Surrogate-model predictions

TmTl(100) deposited on PdGe(011) / ML-predicted r²SCAN+rVV10 / work of separation (WoS): 3.06 J m⁻²
P-3m1 AgScSe2(10-10) on F-43m GaAs(111)B / ML-predicted r²SCAN+rVV10 / work of separation (WoS): 0.64 J m⁻²